# Predictions of a model fitted to DFT for known or invented materials

ML-r²SCAN run on Sr3Ag2Al9 [Cm] finished: intraband plasma frequency = 3.50 eV
ML-r²SCAN with hybrid band edges run on amorphous Zn0.6Ho0.4O1.2 on InAs (remark: a learned potential made the glass; this method failed a lab check; 4f levels left out) finished: conduction band offset (CBO, the insulator relative to the semiconductor) = 1.85 eV
ML-HSE run on Sr2P2TeO9(010) surface [P-1], from the bulk band edges finished: ionization potential = 7.47 eV
ML-r²SCAN+rVV10 run on B10H17N7O2 [P-1] finished: hole effective mass mh* = 11.5 m_e
ML-r²SCAN run on Mg3ZnGa2 [Ibam] finished: bulk elastic modulus = 53 GPa
ML-r²SCAN run on Al2AsS4 [P4/nnc] finished: predicted energy gap = 2.57 eV
ML-r²SCAN run on AuAsOSe [P21] finished: bulk elastic modulus = 11.2 GPa
ML-r²SCAN+D3 run on amorphous Ge15Al3S82 (remark: a learned potential made the glass) finished: ΔE_form = -0.14 eV per atom
ML-r²SCAN run on Ba24NiIr2Pd2Pt4(101) surface [P4/nmm] finished: γ_surf = 0.35 J/m^2
ML-G0W0 with spin-orbit coupling run on BeGa2Al2SiSb6 [I-42d] finished: predicted energy gap = 1.19 eV
ML-r²SCAN run on Si3Mo5Rh48W23 [Pmma] finished: predicted energy gap = 0.00 eV
ML-r²SCAN run on SrMg2Ag(001) surface [Cmcm] finished: work function Φ = 3.28 eV